Surrogate-model predictions

According to estimated r2SCAN+rVV10, perovskite Ti3AlC(111) covered by fluorite-type NiSi2(111) has a work per unit area to separate the interface into two free surfaces of 3.43 J/m^2.
According to estimated r2SCAN+rVV10, P6/mmm TaB2(10-12) on P42/mnm TiO2(100) (remark: this method failed a lab check: work of separation) has a work per unit area to separate the interface into two free surfaces of 1.93 J/m^2.
At the estimated r2SCAN+rVV10 level, a V(110) coating on rutile-structured MgF2(100) (remark: this method failed a lab check: a work of adhesion's change between two substrates) shows a reversible work per unit area to separate the interface into two free surfaces of 0.81 J/m^2.
At the estimated r2SCAN+rVV10 level, cubic SiGe(110) covered by monoclinic Cu2GeSe3(010) shows a work per unit area to separate the interface into two free surfaces of 1.99 J/m^2.